Compound & Space group & Case & Theory & IP [eV] \\
\hline
GeVSe(PSe$_4$) & Cmcm & (010)-oriented surface & ML-r2SCAN & 5.12 \\
SrCaAuAs & P4/nmm & (001)-oriented surface & ML-r2SCAN & 3.63 \\